Approximate values from a learned model (not first-principles results)

Compound	Symmetry	Theory	Result
Ag₂NiO₂	P1	ML-r²SCAN+U shifted to the HSE06 gap	zero-frequency electronic refractive index 2.80
CoBr2	C2/m	ML-r²SCAN+U+rVV10 and HSE06	band center of the strongest IR absorption 171 cm-1